Estimates, from a fitted model

Columns: ML-estimated bulk modulus [gigapascals]; ML-estimated energy of formation [eV/atom]
CoRh₃ 244 0.01
Co₄Ru₂O₉ 173 -1.26
NbH₅ 41.7 0.05
CrC₆S₆ 13.6 0.24
Rb2CuC2S6 15.7 -0.52
Co4FeO5 (P63mc) 161 -1.35
Sc₂H₆S₃O₁₂ 35.3 -1.80
InAlO₃ 210 -2.68
Na₂ReO₃ 98 -1.80
Sr₂ZnScAsO₃ 88 -2.60
Bi₃H₅Br 19.7 0.01
Fe2W3O8 154 -1.85
SCl₂O₆ 11.0 -0.31
Ti₃GaC 151 -0.69
SrFe₄As₁.₂Sb₁₀.₈ 91 -0.22
ScAlGe 87 -0.64
Na2Ca2Zn3P4 53 -0.80
ErZn₂ 72 -0.44
Tb4FeGa7.41Ge4.59 84 -0.58
Sr₂YSnAsO₈ 113 -2.80
TaInHgO₅ 138 -2.07
Rb2Nd2Nb9Fe3O31 142 -2.76
Ba₂YWO₆ 146 -3.11
cubic AlH₂ (Fm3̄m) 29.7 0.02
In₀.₉₉B₀.₀₁ 40.7 -0.04
LiRuO2 138 -1.51
caesium trifluoride 14.3 -1.53
Sr₃MoO₆ 112 -2.85
Tb₂Pd₂Al 88 -0.90
La₃GaN 68 -0.94
Ba₀.₉₃Eu₀.₀₇TiO₃ 125 -3.47
Mg₀.₉₇Mn₀.₀₃O₂H₂ 41.1 -1.90